Estimates, from a fitted model

For each compound: ML-estimated melting temperature [K]; ML-estimated bulk modulus [GPa]; ML-estimated highest Γ-point phonon frequency [cm⁻¹]; ML-estimated formation enthalpy [eV/atom]
S4Tb3 is 2100, 93, 317, -2.35
Mn2Fe2O5 is 1700, 153, 582, -1.85
Gd3Er5Se12 is 1800, 68, 216, -2.09
La4Os3O12 is 1900, 149, 691, -2.56
Cu(BrO3)2 is 550, 23.2, 928, -0.17
Zr2PdS4 is 1600, 90, 373, -1.53
P2Te3 is 640, 27.5, 326, 0.04
Cs8Gd2Sn3As6S22 is 980, 19.6, 418, -1.02
AlKSe2 [I4/mcm] is 1100, 23.1, 401, -1.36
Ti1.3Mn1.7 is 1500, 125, 337, -0.27
RuCr2 is 1900, 235, 303, 0.03
Li3Gd3ScF15 is 1100, 76, 525, -4.04
AsI3O is 440, 11.4, 670, -0.43
K2ZnSi5S12 is 1000, 24.6, 625, -1.04
K0.73Cs0.27Cl is 970, 17.4, 154, -2.27
Rb0.02Ag1.97O is 1100, 72, 536, -0.12
Al0.8Zn0.2 is 790, 75, 305, -0.03
Rb2InBr5 is 760, 12.1, 214, -1.56
Lu6Au23 [Fm-3m] is 1600, 134, 165, -0.57
Li2IrSn2 is 1300, 85, 410, -0.47
PdIn6Pb3Se13 is 1000, 32.5, 226, -0.56
NiRu3 is 2100, 275, 254, 0.03
Ca3Pr2Zn9 is 1100, 52, 204, -0.36
Pb0.42Cd0.58F2 is 1100, 76, 346, -2.39
K3Na3AlH3F12 is 690, 29.0, 1370, -2.88
Cs3FeCl6 is 770, 16.2, 296, -1.87
MnAs2 is 1100, 68, 282, -0.27
Ag3SbSe3 is 740, 26.4, 216, -0.18
PdSbPt is 1300, 158, 196, -0.47
Dy0.03Tb0.97 [P63/mmc] is 1600, 39.4, 125, -0.07
Sn2BiS2F3 is 800, 30.5, 422, -1.49
Ca3As4Br3Cl9 is 500, 16.0, 346, -1.47